Estimates, from a fitted model

Columns: ML-estimated θ_D [kelvin]; ML-estimated bulk modulus B [GPa]; ML-estimated average atomic volume [Å³]
Mn-Zn compound Mn₁.₃₉Zn₂.₆₁ = 340 90 14.51
CeCd₂P₂ (cerium cadmium phosphide) [No. 164] = 260 65 23.6
Dy-Ga-Cu compound DyGaCu₂ = 280 100 16.53
Ti₁₅Ir₂O₁₅ (titanium iridium oxide) = 560 210 11.02
MnIn = 280 64 18.13
Li0.3Ta0.3P0.7S2 = 220 19 21.8
LiMnF₃ (lithium manganese fluoride) = 470 74 11.24
Cu-Ir compound CuIr = 340 230 13.05